* Pt3Sn (111) in contact with Hf-ended orthorhombic perovskite-structured SrHfO3 (101): ML-r2SCAN+rVV10 with HSE06 band edges φ_Bn 3.2 eV